crystal; symmetry; system; method; remark; result
Au(111) on NaCl(001) (rock salt structure); -; -; ML-r²SCAN+rVV10 with HSE06 band edges; -; electron barrier 3.7 eV
Sr0.5Pb0.5SnO3/AgTaO3 on SrTiO3(001); -; -; an ML model of a dielectric-dependent hybrid with spin–orbit coupling; this method failed a lab check; hole barrier from the first layer into the second 0.1 eV
hexagonal zirconium (Zr); P6_3/mmc; isolated In solute atom; ML-r2SCAN meta-GGA; -; heat of solution from its element -0.9 eV
Hf2Si/AlGaN2(0001) Schottky contact; -; -; ML-r²SCAN with HSE06 band edges; this method failed a lab check; electron barrier 0.8 eV
LaNi3/β-Ga2O3(-201) Schottky contact; -; -; ML-r²SCAN with HSE06 band edges; this method failed a lab check; electron barrier -0.2 eV
rhombohedral Zn2Be3Mg3Se4S4; R3m; -; ML-HSE06 hybrid DFT; -; estimated band gap 3.3 eV
Y2PtGe3; P6/mmm; Pt and Ge on each other's sites, charge: 0; ML-r2SCAN meta-GGA; -; energy to exchange two nearby atoms 0.9 eV
tetragonal Sc7Te2As3Se4; I4/mmm; -; ML-r²SCAN+rVV10; -; bulk modulus 64 GPa
Ba2H2PaSe5; C2/m; -; ML-r²SCAN+rVV10; -; estimated band gap 0.9 eV
TiAl(101) on Ni2Si(210) (Co2Si structure); -; -; ML-r²SCAN+rVV10; this method failed a lab check; work of separation 3.8 J/m²
orthorhombic Ta2Bi2CdO9; Cmc2_1; -; ML-r²SCAN and r²SCAN+rVV10; -; static dielectric constant 65
ZrCr2/diamond(100) Schottky contact; -; -; ML-r²SCAN with HSE06 band edges; this method failed a lab check; electron barrier 3.8 eV
triclinic Cr3ZnHo2TeS12; P1; -; ML-HSE06 hybrid DFT; 4f levels left out; estimated band gap 1.2 eV
Ca0.6Hf0.4O1.4/ML WS2 heterojunction; -; -; ML-r²SCAN with hybrid band edges; "a learned potential made the glass; this method failed a lab check"; electron barrier 3.1 eV
tetragonal W2Mo2N; P4_2/nnm; -; ML-vdW-DF-cx; -; formation energy -0.2 eV per atom
triclinic In6Ti3GeO17; P-1; -; ML-G0W0 with spin-orbit coupling; -; estimated band gap 4.1 eV
amorphous 44.2Al2O3·20.4Y2O3·12.4Sc2O3·23SiO2; -; -; an ML model of a learned potential; -; density 3.6 g/cm³
a-Si0.84Sr0.1Sc0.06O1.503N0.245; -; -; ML-HSE06 hybrid DFT; a learned potential made the glass; estimated gap with tail states 4.7 eV
amorphous N69P22C9 oxide; -; -; ML-r²SCAN+rVV10; a learned potential made the glass; formation energy -1.4 eV/atom
trigonal Mo2FeCsO8; P-3m1; -; ML-HSE06 hybrid DFT; -; electronic permittivity 3.2
Si0.125Ge0.875/AlAs0.1875Sb0.8125, pseudomorphic on In0.25Ga0.75As(110); -; -; ML-HSE06 with spin–orbit coupling; this method failed a lab check; electron barrier from the first layer into the second 0.1 eV
cubic NiVTi2 (110) surface; F-43m; -; ML-r2SCAN meta-GGA; -; work function 4.2 eV
monoclinic C4H10ClF2Ag; P2_1/c; -; ML-r²SCAN+rVV10; -; hole mass 5 m_e
a-Ge23Sb6Te30Se41; -; -; ML-r²SCAN+rVV10; a learned potential made the glass; density 4.8 g/cm³
tetragonal Mn2O2Se; I4/mmm; -; ML-r2SCAN meta-GGA; -; formation energy -1.5 eV per atom
orthorhombic IrScSi; Pnma; -; ML-r2SCAN meta-GGA; without LO-TO splitting; highest zone-center phonon frequency 425 cm⁻¹
K3La2YO6; C2/m; -; ML-r2SCAN meta-GGA; -; electronic permittivity 3.5
Pt3Sn(111) on a molybdenum disilicide-type WSi2(001) substrate; -; -; ML-r²SCAN+rVV10; this method failed a lab check; work of separation 3.6 J/m²
cubic metallic lithium (Li); Fm-3m; isolated Hf solute atom; ML-r2SCAN meta-GGA; -; heat of solution from its element 1.3 eV
Pd(001) on a scheelite-type CaWO4(001) substrate; -; -; ML-r²SCAN+rVV10; this method failed a lab check; work of separation 0.8 J/m²
NaTlO; Pmm2; (001) surface, from the bulk band edges; ML-r2SCAN meta-GGA; -; ionization potential 3.8 eV
triclinic Sn4Se3S; P-1; vacant sulfur site; ML-HSE06 hybrid DFT; further charges may be stable; transition level above valence band (0/-1) 0.8 eV